# Output of a DFT surrogate for known or invented materials

[ML-r2SCAN+rVV10 with HSE06 band edges] mercury selenide (HgSe) (space group P3221), N incorporated on the Se sublattice (N_Se), in the growth that favours it most (remark: further charges may be stable): formation energy at the VBM for charge state +1 = 3.73 eV
[ML-r2SCAN with HSE06 band edges] Ca2AgTeO6 (space group P1), interstitial O, in the growth that favours it most (remark: further charges may be stable): formation energy at the VBM for charge state +1 = 1.39 eV